{"compound": "Cu3Ba2O6", "space_group": "Cc, No. 9", "method": "ML-r²SCAN shifted to the HSE06 gap", "Δn at 589 nm": 0.88}
{"compound": "Tl3BiH6", "space_group": "P42/m", "method": "ML-r²SCAN+rVV10 shifted to the HSE06 gap", "Δn at 589 nm": 0.094}
{"compound": "InMoNaO6", "space_group": "P-31c, No. 163", "method": "ML-r²SCAN shifted to the HSE06 gap + SOC", "Δn at 589 nm": 0.40}
{"compound": "CoCr(AsO4)2", "space_group": "P21/m", "method": "ML-r²SCAN+U shifted to the HSE06 gap", "Δn at 589 nm": 0.31}
{"compound": "Na3Nb2Se2I12Cl6", "space_group": "R-3m", "method": "ML-r²SCAN+rVV10 shifted to the HSE06 gap", "Δn at 589 nm": 0.46}
{"compound": "ScNiLiCl6", "space_group": "P4_2nm, No. 102", "method": "ML-r²SCAN+U shifted to the HSE06 gap", "Δn at 589 nm": 0.034}
{"compound": "CH7ClCuBr2S6", "space_group": "Pnma, No. 62", "method": "ML-r²SCAN+rVV10 shifted to the HSE06 gap", "Δn at 589 nm": 0.36}
{"compound": "Ba2La3Ti3NbO15", "space_group": "P3c1", "method": "ML-r²SCAN shifted to the HSE06 gap", "Δn at 589 nm": 0.091}
{"compound": "C4H10Br4Na2O7", "space_group": "P-1", "method": "ML-r²SCAN+rVV10 shifted to the HSE06 gap", "Δn at 589 nm": 0.187}
{"compound": "Cr2SrBaO8", "space_group": "R-3, No. 148", "method": "ML-r²SCAN shifted to the HSE06 gap", "Δn at 589 nm": 0.037}
{"compound": "K3TaTe3S", "space_group": "R3m", "method": "ML-r²SCAN+rVV10 shifted to the HSE06 gap", "Δn at 589 nm": 0.212}
{"compound": "SrRhSbO6", "space_group": "I4122", "method": "ML-r²SCAN shifted to the HSE06 gap", "Δn at 589 nm": 0.76}